Properties predicted by machine learning

With ML-r2SCAN+rVV10, we obtain for amorphous Zr30Ge29Hf24La17 oxide (remark: a learned potential made the glass) a density of 6.21 g cm⁻³.

Calculations on melt-quenched amorphous Li0.77Sr0.15Zr0.08O0.695 with ML-r2SCAN+rVV10 (remark: a learned potential made the glass) yield a density of 3.30 g cm⁻³.

Calculations on amorphous Zr73Mo23W4 with ML-r2SCAN meta-GGA (remark: a learned potential made the glass) yield a density of 7.54 g cm⁻³.

With ML-r2SCAN+rVV10, we obtain for melt-quenched amorphous Sn0.55Si0.45O2 (remark: a learned potential made the glass) a density of 4.46 g cm⁻³.

With ML-r2SCAN+rVV10, we obtain for melt-quenched amorphous As22S35Sb43 (remark: a learned potential made the glass) a density of 4.75 g cm⁻³.

Calculations on melt-quenched amorphous In0.57Zn0.43O1.285 with ML-r2SCAN+rVV10 (remark: a learned potential made the glass) yield a density of 6.45 g cm⁻³.

With ML-r2SCAN+rVV10, we obtain for amorphous Nb48Co43Si9 oxide (remark: a learned potential made the glass) a density of 4.52 g cm⁻³.

Calculations on melt-quenched amorphous Al16N9Zr75 with ML-r2SCAN meta-GGA (remark: a learned potential made the glass) yield a density of 5.99 g cm⁻³.

Calculations on melt-quenched amorphous Si0.72Ca0.17B0.11OxNy (N/(N+O) = 0.34) with ML-r2SCAN+rVV10 (remark: a learned potential made the glass) yield a density of 2.62 g cm⁻³.

Calculations on melt-quenched amorphous Ga0.36In0.33W0.19Zn0.12O1.725 with ML-r2SCAN+rVV10 (remark: a learned potential made the glass) yield a density of 6.19 g cm⁻³.

With ML-r2SCAN+rVV10, we obtain for melt-quenched amorphous Si0.51B0.41Ga0.08OxNy (N/(N+O) = 0.2) (remark: a learned potential made the glass) a density of 2.33 g cm⁻³.

Calculations on melt-quenched amorphous As9Ga14Ge10Se67 with ML-r2SCAN+rVV10 (remark: a learned potential made the glass) yield a density of 4.41 g cm⁻³.

With ML-r2SCAN meta-GGA, we obtain for amorphous Zr77W23 (remark: a learned potential made the glass) a density of 8.71 g cm⁻³.

Calculations on melt-quenched amorphous Zr0.56La0.38Hf0.06O1.81 with ML-r2SCAN+rVV10 (remark: a learned potential made the glass) yield a density of 6.02 g cm⁻³.

With ML-r2SCAN+rVV10, we obtain for melt-quenched amorphous Si0.59Ca0.21Al0.2O1.69 (remark: a learned potential made the glass) a density of 2.58 g cm⁻³.

Calculations on amorphous Si69Zr21B10 oxide with ML-r2SCAN+rVV10 (remark: a learned potential made the glass) yield a density of 2.76 g cm⁻³.